# Estimates from a network trained on simulations (not simulated directly)

| Crystal | Symmetry | Method | Remark | Result |
|---|---|---|---|---|
| AgMg(110) on TiO2(110) (rutile structure) | - | ML-r2SCAN+rVV10 with HSE06 band edges | - | electron barrier 0.40 eV |
| Fe4Ga3ErO12 | Pm | ML-DFT-HSE06 | 4f levels left out | estimated band gap 3.60 eV |